## Ta8GaCoIrRu (I422)
ML-r2SCAN results
650 nm reflectance: 58.4 %

## ordered B3In0.75Ga0.25 (P4/mmm)
ML-r2SCAN results
solar absorptivity of the opaque material: 43.1 %

## Sr6MgNb4ZnO18 (Pm)
ML-r²SCAN shifted to the HSE06 gap results
birefringence at 589 nm: 0.038

## Pt4PdZn5 (P4/mmm)
ML-r2SCAN results
550 nm reflectance: 54.9 %